Calculated results with some random noise added

When fluorine substituting for oxygen in monoclinic HfO2 [P21/c] is calculated with approximate HSE06, the ε(+1/0) referenced to the valence band edge is 5.67 eV.